ML-HSE06 + SOC predicts that the interface of Cd0.75Zn0.25Se with Ga0.25In0.75P, coherently strained to (001)-oriented InP (remark: this method failed a lab check) has a hole barrier from the first layer into the second of -0.4 eV. ML-r²SCAN gives Ca4MgRu (space group Pmm2) a bulk modulus of 26 GPa. ML-r2SCAN+rVV10 gives amorphous Ga8Zr48Se44 (remark: a learned potential made the glass) a formation energy of -1.1 eV/atom. ML-r2SCAN+D3 gives amorphous As0.61Si0.26Sb0.13 (remark: a learned potential made the glass) a predicted gap without tail states of 1.4 eV. ML-r2SCAN+rVV10 gives amorphous Te0.51Hf0.27Zn0.22O1.78 (remark: a learned potential made the glass) a Young's modulus of 64 GPa. ML-r²SCAN predicts that CsCO3 (space group P2_1/c) has a shear modulus of 7 GPa. ML-r²SCAN predicts that Ca2InScF8 (space group C2) has a hole mass of 2.9 m_e. ML-PBEsol + SOC predicts that VAs4 (space group P4/mcc) has a resistivity at 300 K of 76 μΩ cm. ML-r2SCAN+rVV10 gives a V2B3 (111) [Cmcm]/BaAg5 (0001) [P6/mmm] stack (remark: this method failed a lab check) a work of separation of 2.2 J/m². ML-r2SCAN+rVV10 gives C6H4HgN4S2 (space group C2/c) a mean electron effective mass of 3 electron masses. ML-r²SCAN predicts that TmCo3Be2 (space group P6/mmm) has a plasma frequency of 4.0 eV. ML-r²SCAN gives a (101) slab of RaCu2(SeO3)2Cl2 (space group P2_1) (from the bulk band edges) an ionization potential of 6.3 eV. ML-r²SCAN gives NbAu4 (space group I4/mmm) a shear modulus of 31 GPa. ML-r2SCAN+U predicts that paired Cr-on-Pu and Pu-on-Cr antisites in CrPuF6 (space group I4/mmm) (charge: 0) has an energy to exchange two nearby atoms of 2.7 eV. ML-r2SCAN+rVV10 predicts that the (30-32) surface of Ti3Ru3SiP2 (space group P-62m) has a work function of 4.2 eV. ML-HSE predicts that Ir2Si2O7 (space group C2/m) has an electronic permittivity of 4.1. ML-r²SCAN predicts that Al5Y11O24 (space group P1) has a static dielectric constant of 13. ML-r2SCAN+rVV10 predicts that amorphous B0.82Sn0.18Ox (remark: a learned potential made the glass) has a density of 2.8 g/cm³. ML-r²SCAN gives AgZnPO4 (space group P2_1/c) a static dielectric constant of 7. ML-r2SCAN+U predicts that Nd2Mo2O7 (space group Cmmm) has a mean electron effective mass of 1.8 electron masses. ML-HSE predicts that Ca2TeS5 (space group I4/mmm) has a predicted band gap of 0.0 eV. ML-r2SCAN+U+rVV10 gives a (110) slab of RbK2CeCl6 (space group P2_1/c) (from the bulk band edges) an ionization potential of 5.1 eV. ML-r2SCAN+rVV10 gives a (401) slab of P2Se3 (space group C2/m) a surface energy of 0.2 J/m². ML-r²SCAN gives Ru3Os on amorphous ZrO2 (remark: a learned potential made the glass) a unrelaxed work of separation of 2.2 J/m².